# Output of a DFT surrogate for possibly hypothetical materials (not first-principles results)

Calculations on amorphous Zr0.51Hf0.33Nb0.16O2.08 with ML-r2SCAN meta-GGA (remark: a learned potential made the glass) yield a DC dielectric constant of 22.3.

Calculations on amorphous Ge0.46Zr0.28Si0.15Al0.11O1.945 with ML-r2SCAN meta-GGA (remark: a learned potential made the glass) yield a DC dielectric constant of 9.4.

With ML-r2SCAN meta-GGA, we obtain for amorphous Zr93Sr7 oxide (remark: a learned potential made the glass) a DC dielectric constant of 23.1.

With ML-r2SCAN meta-GGA, we obtain for amorphous Hf65Ba35 oxynitride with 41% N (remark: a learned potential made the glass) a DC dielectric constant of 17.9.

Calculations on amorphous In0.91Mg0.06Si0.03O1.485 with ML-r2SCAN meta-GGA (remark: a learned potential made the glass) yield a DC dielectric constant of 15.5.

With ML-r2SCAN meta-GGA, we obtain for amorphous Zr0.69Al0.24Ta0.07O1.915 (remark: a learned potential made the glass) a DC dielectric constant of 20.1.

With ML-r2SCAN meta-GGA, we obtain for amorphous Fe50Al38Si12 oxide (remark: a learned potential made the glass) a DC dielectric constant of 10.3.

With ML-r2SCAN meta-GGA, we obtain for amorphous S65Sb30Te5 (remark: a learned potential made the glass) a DC dielectric constant of 18.7.

Calculations on amorphous Si88Nb12 oxynitride with 27% N with ML-r2SCAN meta-GGA (remark: a learned potential made the glass) yield a DC dielectric constant of 6.26.

With ML-r2SCAN meta-GGA, we obtain for amorphous Al0.69Bi0.31O1.5 (remark: a learned potential made the glass) a DC dielectric constant of 13.7.

With ML-r2SCAN meta-GGA, we obtain for amorphous Ge65Ti23Mg12 oxide (remark: a learned potential made the glass) a DC dielectric constant of 9.5.

Calculations on amorphous Ca65Cu30H5 (mass density 3.420 g cm⁻³) with ML-r2SCAN meta-GGA (remark: a learned potential made the glass) yield a DC dielectric constant of 15.5.